Compound, Functional, Remark, Electron barrier [eV]
La5Si3 on AlN(0001), ML-r2SCAN with HSE06 band edges, this method failed a lab check, 2.08
ZrMo2 on Ge(111), ML-r2SCAN with HSE06 band edges, this method failed a lab check, 0.46
6H-SiC (0001)/MgIn interface, ML-r2SCAN with HSE06 band edges, this method failed a lab check, 1.12
"Si (001)/HfN interface, with Au segregation", ML-r2SCAN with HSE06 band edges, this method failed a lab check, 0.50
Si (110)/HfC interface, ML-r2SCAN with HSE06 band edges, this method failed a lab check, 0.42
AlSb (110)/Pt3Pb interface, ML-r2SCAN with HSE06 band edges, this method failed a lab check, 1.01
AlAs (110)/Nb3Pt interface, ML-r2SCAN with HSE06 band edges, this method failed a lab check, 0.73
4H-SiC (000-1)/HfSn interface, ML-r2SCAN with HSE06 band edges, this method failed a lab check, 1.21
Ni3B on H-terminated diamond(110), ML-r2SCAN with HSE06 band edges, this method failed a lab check, 4.85
SrGe on ZnSe(001), ML-r2SCAN with HSE06 band edges, this method failed a lab check, 0.40
Ge (110)/Ta3B4 interface, ML-r2SCAN with HSE06 band edges, this method failed a lab check, 0.51
AlN (10-10)/WRh3 interface, ML-r2SCAN with HSE06 band edges, this method failed a lab check, 3.04
"Zr2Pd on Si(111), with segregated Er", ML-r2SCAN with HSE06 band edges, this method failed a lab check; 4f levels left out, 0.27
"Si (001)/Ta5B6 interface, with In segregation", ML-r2SCAN with HSE06 band edges, this method failed a lab check, 0.53
"Sc5Si3 on Si(001), with segregated Au", ML-r2SCAN with HSE06 band edges, this method failed a lab check, 0.22
BeAu on α-Ga2O3(0001), ML-r2SCAN with HSE06 band edges, this method failed a lab check, 0.18
Ge (001)/TaB interface, ML-r2SCAN with HSE06 band edges, this method failed a lab check, 0.61
β-Ga2O3 (010)/Pt7Cu interface, ML-r2SCAN with HSE06 band edges, this method failed a lab check, 1.33
YB12 on AlN(0001), ML-r2SCAN with HSE06 band edges, this method failed a lab check, 2.93
HfAl3 on c-BN(110), ML-r2SCAN with HSE06 band edges, this method failed a lab check, 2.73
6H-SiC (0001)/TaB2 interface, ML-r2SCAN with HSE06 band edges, this method failed a lab check, 0.07
diamond (111)/MgAu interface, ML-r2SCAN with HSE06 band edges, this method failed a lab check, 4.25
Si (110)/ZrNi2Ga interface, ML-r2SCAN with HSE06 band edges, this method failed a lab check, 0.39
AlN (0001)/Mo3Ge interface, ML-r2SCAN with HSE06 band edges, this method failed a lab check, 2.35
Gd3Si5 on AlGaN2(000-1), ML-r2SCAN with HSE06 band edges, this method failed a lab check; 4f levels left out, 1.41
In2AsP (110)/Pt3Ga interface, ML-r2SCAN with HSE06 band edges, this method failed a lab check, 0.00
c-BN (001)/YS interface, ML-r2SCAN with HSE06 band edges, this method failed a lab check, 3.21
ZnO (000-1)/TiGa3 interface, ML-r2SCAN with HSE06 band edges, this method failed a lab check, -0.05
c-BN (001)/V3B2 interface, ML-r2SCAN with HSE06 band edges, this method failed a lab check, 3.07
ZrSi on ZnO(0001), ML-r2SCAN with HSE06 band edges, this method failed a lab check, -0.79
β-Ga2O3 (-201)/VIr3 interface, ML-r2SCAN with HSE06 band edges, this method failed a lab check, 0.39
diamond (111)/Pb interface, ML-r2SCAN with HSE06 band edges, this method failed a lab check, 4.08